a film of SrIn2P2(0001) [P63/mmc] on BaAgSb(11-20) [P63/mmc] was studied in ML-r²SCAN+rVV10 with HSE06 band edges, where its VBO (SrIn2P2 − BaAgSb) equals -0.23 eV. a film of BaMg2Bi2(0001) [P-3m1] on TiO2(100) [P42/mnm] was studied in ML-r²SCAN+rVV10 with HSE06 band edges, where its VBO (BaMg2Bi2 − TiO2) equals 3.43 eV. Within ML-r²SCAN+rVV10 with HSE06 band edges, a film of Tl2PtCl6(111) [Fm-3m] on GaN(10-10) [P63mc] is found to have a VBO (Tl2PtCl6 − GaN) of -0.90 eV. Within ML-r²SCAN+rVV10 with HSE06 band edges, a film of NaF(100) [Fm-3m] on ZnTe(110) [F-43m] is found to have a VBO (NaF − ZnTe) of -4.36 eV.